Neural-network predictions for known or invented materials (not calculations)

Compound, Symmetry, Case, Functional, Remark, Result
melt-quenched amorphous Hf0.5Zn0.21Ti0.19Al0.1O1.74, -, -, ML-r2SCAN+rVV10, a learned potential made the glass, energy of formation from the elements -3.3 eV atom⁻¹
BaLi2SnSe4, I222, -, ML-r2SCAN and r2SCAN+rVV10, -, static k value 10
ordered Ca2Ta3Al10.5In0.5, P4/nmm, -, ML-r2SCAN, -, shear modulus G 69 GPa
a-SiO2/a-HfO2 (oxide layer: 75% Ra + 25% Tl), -, -, ML-r2SCAN, a learned potential made the glass; this method failed a lab check; the HfO2 is largely crystalline, V_th shift -1.28 V
CdCuBiSe2Br2, C2/m, -, ML-r2SCAN, -, ε_inf 8.0
Li2BaGa, R-3m, (0001) facet, ML-r2SCAN, -, E_vac − E_F 2.2 eV
Cs2MnSnTe4, Fddd, -, ML-r2SCAN+rVV10, -, bulk modulus K 14 GPa
LaBiCu2O2Se2, P4mm, "interstitial H, in the growth that favours it most", ML-r2SCAN with HSE06 band edges, further charges may be stable, defect formation enthalpy with the Fermi energy at midgap 1.3 eV
α-cristobalite-structured SiO2 (001) with an Ag (001) overlayer, -, -, ML-r2SCAN+rVV10 with HSE06 band edges, -, Schottky barrier to the conduction band 3.4 eV
La2Pt6AlSi, C2/m, -, ML-r2SCAN, -, formation energy from the elements -1.1 eV atom⁻¹
HfV26C27, Fm-3m, -, ML-r2SCAN, -, estimated E_g 0.0 eV
Na3(TeO3)(OH), P21/m, -, ML-HSE06, -, ε_inf 2.7